Properties predicted by machine learning for materials that may not exist (not first-principles results)

formula  symmetry  functional  mean lattice thermal conductivity with one isotope of each element at 300 K by the Boltzmann equation in r2SCAN [W/(m K)]
Cu2Ge3S8  No. 212  ML-r²SCAN  3.5